Neural-network predictions (not calculations)

Task: estimate the ML-r²SCAN with HSE06 band edges result for an O dopant on a P site (O(P)) in ordered GaAs₀.₈₇₅P₀.₁₂₅ (F4̄3m) (remark: further charges may be stable).
Answer: (+1/0) level's depth below the conduction band minimum 0.70 eV

Task: estimate the ML-r2SCAN meta-GGA result for V₂CP (P3̄1m).
Answer: F_vib including zero-point energy at 200 K 62.3 meV/atom

Q: What does ML-r2SCAN meta-GGA give for BaRh9Bi2 (R-3m)?
A: The reflectance dip wavelength is 487 nm.

Task: estimate the ML-r2SCAN meta-GGA result for LaCu3Ge3S9 (Imm2).
Answer: specific heat at constant volume at 298 K 0.432 kJ/(kg K)